Calculated results with some random noise added

approximate HSE06 hybrid DFT run on Si (elemental silicon), complex formed by an O interstitial and a substitutional Sb dopant finished: binding energy Eb (neutral pair from neutral constituents, isolated defects minus complex) = -0.3 eV
approximate HSE06 hybrid DFT run on monoclinic hafnium dioxide (P2₁/c, monoclinic), complex formed by a H interstitial and a substitutional Sr impurity at the Hf site (remark: the host may rearrange around Sr_Hf–H_i(+1); the host may rearrange around Sr_Hf(0)) finished: binding energy Eb (Sr_Hf⁰ + Hᵢ¹⁺ -> (Sr_Hf–Hᵢ)¹⁺, isolated defects minus complex) = -0.56 eV
approximate HSE06 hybrid DFT run on HfZrO4 (Pc), vacancy of Zr next to interstitial H, an ordered alloy (remark: the host may rearrange around v_Zr–H_i(+2); a lower state of v_Zr–H_i(+2) may be missing; the host may rearrange around v_Zr–H_i(+1)) finished: (2+/1+) defect level above the top of the valence band = 0.7 eV
approximate HSE06 hybrid DFT run on AlN (aluminium nitride), complex formed by a substitutional Ti impurity at the Al site and a substitutional Ge impurity at the Al site finished: binding energy Eb (p-type limit, EF = Ev, isolated defects minus complex) = -0.57 eV
approximate HSE06 hybrid DFT run on monoclinic zirconium oxide, complex formed by the O self-interstitial and a H interstitial finished: binding energy Eb (n-type limit, EF = Ec, isolated defects minus complex) = -0.21 eV
approximate HSE06 hybrid DFT run on β-trisilicon tetranitride (P6₃/m, hexagonal), complex formed by an O interstitial and a substitutional C impurity at the Si site (remark: C_Si–O_i(+2) can rearrange into a lower defect; C_Si–O_i can rearrange into a lower defect; the host may rearrange around C_Si–O_i(+2)) finished: binding energy Eb (C_Si¹⁺ + Oᵢ¹⁺ -> (C_Si–Oᵢ)²⁺, isolated defects minus complex) = 1.42 eV
approximate HSE06 hybrid DFT run on bixbyite yttrium(III) oxide, complex formed by the O self-interstitial and a substitutional F impurity at the O site (remark: the host may rearrange around F_O–O_i(+2); the host may rearrange around F_O–O_i(+1)) finished: (2+/1+) defect level above the top of the valence band = 0.15 eV
approximate HSE06 hybrid DFT run on α-aluminium oxide, complex formed by a Cu interstitial and a substitutional C impurity at the O site (remark: the host may rearrange around C_O–Cu_i(-3); the host may rearrange around Cu_i(-1); a level of C_O–Cu_i may be missing) finished: binding energy Eb (C_O²⁻ + Cuᵢ¹⁻ -> (C_O–Cuᵢ)³⁻, isolated defects minus complex) = 0.87 eV
approximate r2SCAN meta-GGA run on rhombohedral lithium metatantalate (R3c, rhombohedral), Pd diffusing interstitially, charge state +2, unpaired electrons: 2 (remark: If the spin changes on the way, to 0 unpaired electrons, the barrier in r2SCAN could be as low as 1.75 eV; If the spin changes on the way, to 0 unpaired electrons, the barrier in HSE06 could be as low as 1.71 eV) finished: three-dimensional migration energy = 2.11 eV
approximate HSE06 hybrid DFT run on 3C-carborundum (F4̄3m, cubic), complex formed by a substitutional B impurity at the C site and a substitutional B impurity at the C site finished: (1-/2-) defect level above the top of the valence band = 1.85 eV
approximate HSE06 hybrid DFT run on β-gallia (C2/m, monoclinic), complex formed by a substitutional S impurity at the O site and a substitutional Fe impurity at the Ga site (remark: Fe_Ga–S_O(+4) may not be converged) finished: (4+/2+) defect level above the top of the valence band = 1.03 eV
approximate r2SCAN meta-GGA run on zinc-blende boron nitride (F4̄3m, cubic), Ag diffusing interstitially, charge state 0, unpaired electrons: 1 finished: three-dimensional migration energy = 3.47 eV
approximate HSE06 hybrid DFT run on wurtzite GaN (P63mc), Fe on Ga's site next to interstitial Be finished: binding energy Eb (Fe_Ga¹⁻ + Beᵢ²⁺ -> (Fe_Ga–Beᵢ)¹⁺, isolated defects minus complex) = 1.74 eV
approximate HSE06 hybrid DFT run on zircon-type ZrSiO₄ (I4₁/amd, tetragonal), Ti diffusing interstitially, charge state +4 (remark: In r2SCAN a form with the displaced host atom further from the guest, or the host further rearranged, lies up to 0.6 eV below the lowest compact form) finished: [0 0 1] migration barrier = 0.93 eV
approximate HSE06 hybrid DFT run on hexagonal lanthanum(III) oxide (P3̄m1, trigonal), complex formed by a substitutional Sr impurity at the La site and a substitutional F impurity at the O site finished: binding energy Eb (n-type limit, EF = Ec, isolated defects minus complex) = -0.06 eV
approximate HSE06 hybrid DFT run on wurtzite ZnO (P63mc), Ga on Zn's site next to Sn on Zn's site finished: (3+/1+) defect level above the top of the valence band = 2.05 eV
approximate HSE06 hybrid DFT run on alpha-quartz SiO2 (P3221), B on Si's site next to a vacancy of O finished: (1+/0) defect level above the top of the valence band = 4.18 eV
approximate HSE06 hybrid DFT run on bulk 2H-tungsten(IV) sulfide (P6₃/mmc, hexagonal), Ar diffusing interstitially, charge state 0 (remark: r2SCAN's barrier changed by -0.38 eV from the smaller supercell to the larger, so it may not be converged in the cell's size) finished: (0 0 1) in-plane migration barrier = 1.2 eV
approximate HSE06 hybrid DFT run on In2O3 (Ia-3), Mn migration by the interstitial mechanism, bixbyite, charge +3, unpaired electrons: 4 (remark: r2SCAN's barrier changed by +0.40 eV from the smaller supercell to the larger, so it may not be converged in the cell's size) finished: three-dimensional migration energy = 0.72 eV
approximate r2SCAN meta-GGA run on orthorhombic disilicon dinitride oxide (Cmc2₁, orthorhombic), Ge diffusing interstitially, charge state 0 finished: [0 0 1] migration barrier = 1.02 eV
approximate HSE06 hybrid DFT run on zircon-type hafnium(IV) silicate, complex formed by a vacancy on the Hf sublattice and Si on the Hf site (remark: the host may rearrange around Si_Hf–v_Hf(+1)) finished: (1+/0) defect level above the top of the valence band = 0.62 eV